Neural-network predictions for possibly hypothetical materials (not first-principles results):

Q: What does ML-r²SCAN give for AlIn4Co5NiGe2Os in C2?
A: The resistivity × MFP, worst axis is 48.0 ×10⁻¹⁶ Ω m².

Q: What does ML-r²SCAN give for TaRh₅V₄ in P4/mmm, no. 123?
A: The resistivity × MFP, worst axis is 15.8 ×10⁻¹⁶ Ω m².

Q: What does ML-r²SCAN give for Li₅Pd₅Se₃S₂ in Cm, no. 8?
A: The resistivity × MFP, worst axis is 127 ×10⁻¹⁶ Ω m².

Q: What does ML-r²SCAN give for FeAu6 in Cmcm?
A: The resistivity × MFP, worst axis is 20.7 ×10⁻¹⁶ Ω m².